Estimated by a model fitted to DFT

[ML-predicted r2SCAN+rVV10] bct In(101)/cubic ZnFe₂O₄(110) junction (remark: this method failed a lab check: work of separation): work of separation = 1.25 J/m²
[ML-predicted r2SCAN+rVV10] oP₁₀-CrB₄(101)/cubic YN(100) junction (remark: this method failed a lab check: work of separation): work of separation = 1.66 J/m²
[ML-predicted r2SCAN+rVV10] tetragonal BiOF(001)/t-HfO₂(100) junction: work of separation = 0.86 J/m²
[ML-predicted r2SCAN+rVV10] tetragonal W₂B(211)/cubic Ar(100) junction (remark: this method failed a lab check: work of separation): work of separation = 0.18 J/m²
[ML-predicted r2SCAN+rVV10] cubic NbN(100)/orthorhombic Ba₂ZnSb₂(010) junction (remark: this method failed a lab check: work of separation): work of separation = 0.94 J/m²
[ML-predicted r2SCAN+rVV10] P-6m2 LiPd(0001) on Pnma TlAgTe(001) (remark: this method failed a lab check: work of separation): work of separation = 1.45 J/m²
[ML-predicted r2SCAN+rVV10] cubic ScAl₃(100)/cubic RbI(100) junction (remark: this method failed a lab check: work of separation): work of separation = 0.29 J/m²
[ML-predicted r2SCAN+rVV10] face-centered cubic Ag(110)/orthorhombic P(010) junction (remark: this method failed a lab check: work of separation): work of separation = 1.02 J/m²
[ML-predicted r2SCAN+rVV10] Ni(001) on Ti5Si3(10−10) (Mn5Si3 structure) (remark: this method has passed no lab check, and failed one on pairs that react): work of separation = 5.2 J/m²
[ML-predicted r2SCAN+rVV10] P63/mcm Hf5Si3(0001) on P-3m1 Nd2O2Se(0001) (remark: this method failed a lab check: work of separation): work of separation = 1.94 J/m²
[ML-predicted r2SCAN+rVV10] Fm-3m DyH2(111) on Pm-3m SrHg(110): work of separation = 1.11 J/m²
[ML-predicted r2SCAN+rVV10] P-4m2 InGaAs2(001) [zincblende (100)] on P4/nmm AgLaOS(102): work of separation = 0.92 J/m²
[ML-predicted r2SCAN+rVV10] rhombohedral KNdS₂(10-14)/cubic BaF₂(110) junction: work of separation = 0.64 J/m²
[ML-predicted r2SCAN+rVV10] cubic NbC(100)/hexagonal Cd(10-11) junction: work of separation = 1.29 J/m²
[ML-predicted r2SCAN+rVV10] monoclinic Ni₃Sn₄(001)/tetragonal SnF₄(001) junction (remark: this method failed a lab check: work of separation): work of separation = 0.48 J/m²
[ML-predicted r2SCAN+rVV10] α-Ga(100)/α-W(100) junction: work of separation = 4.14 J/m²
[ML-predicted r2SCAN+rVV10] Ag(001)/LaGaO₃(010) stack (remark: this method failed a lab check: a work of adhesion's change between two substrates): work of separation = 1.49 J/m²
[ML-predicted r2SCAN+rVV10] Pm-3m Ni3Ge(110) on P43212 ZnP2(001) (remark: this method failed a lab check: work of separation): work of separation = 2.83 J/m²
[ML-predicted r2SCAN+rVV10] tetragonal Sr₂ZnN₂(001)/normal spinel MgIn₂S₄(100) junction: work of separation = 0.55 J/m²
[ML-predicted r2SCAN+rVV10] Au(001)/Li₂O(111) stack (remark: this method failed a lab check: a work of adhesion's change between two substrates): work of separation = 0.76 J/m²
[ML-predicted r2SCAN+rVV10] triclinic Bi₄O₇(010)/hexagonal TlInS₂(0001) junction: work of separation = 1.02 J/m²
[ML-predicted r2SCAN+rVV10] Fm-3m PbS(110) on P63/mmc InGaO3(11-20): work of separation = 0.91 J/m²
[ML-predicted r2SCAN+rVV10] I4/mmm TaNi2(110) on Fm-3m Cu(100): work of separation = 3.8 J/m²
[ML-predicted r2SCAN+rVV10] α-Al(110)/hexagonal Hf₃Al₃C₅(0001) junction: work of separation = 2.03 J/m²